Machine-learning estimates, not calculations

With estimated HSE06, we obtain for the $\mathrm{Be_{Hf}}$–$\mathrm{S_{O}}$ center in polar orthorhombic HfO$_{2}$ (space group Pca2$_{1}$, no. 29) (remark: shallow levels aren't counted) a (2−/0) level relative to the valence band maximum of 2.74 eV.